crystal, symmetry, method, remark, result
Mg3CdO4, Pm-3m, ML-r2SCAN, -, bulk modulus B 159 GPa
a-SiO2/a-HfO2 interface with Dy–In oxide interlayer (cation ratio 75:25), -, ML-r2SCAN, a learned potential made the glass; this method failed a lab check; the HfO2 is largely crystalline, ΔVt -0.316 V